Estimates for ideal, clean interfaces

| compound | method | remark | interface separation energy [J/m^2] |
|---|---|---|---|
| monoclinic Sr2Ru3O10(100)/rhombohedral CdCl2(0001) interface | ML-r²SCAN+rVV10 | this method failed a lab check: work of separation | 0.3 |
| Fm-3m Ca(110) on Pnma GdGaO3(100) | ML-r²SCAN+rVV10 | this method failed a lab check: work of separation | 1.6 |
| hexagonal GaN(0001)A/monoclinic V2O5(001) interface | ML-r²SCAN+rVV10 | - | 0.7 |
| hexagonal PtSn(10-10)/tetragonal YB4(100) interface | ML-r²SCAN+rVV10 | - | 2.1 |
| P63/mcm Y5Ge3(10-10) on C2/m BaBiO3(10-1) | ML-r²SCAN+rVV10 | this method failed a lab check: work of separation | 4.6 |
| hexagonal C(0001)/η′-Cu6Sn5(110) interface | ML-r²SCAN+rVV10 | - | 0.4 |
| MAX-phase Ti2GaN(0001)/rhombohedral Bi2GeTe4(0001) interface | ML-r²SCAN+rVV10 | this method failed a lab check: work of separation | 2.1 |
| hcp Lu(0001)/orthorhombic Ag2SO4(001) interface | ML-r²SCAN+rVV10 | this method failed a lab check: work of separation | 3.3 |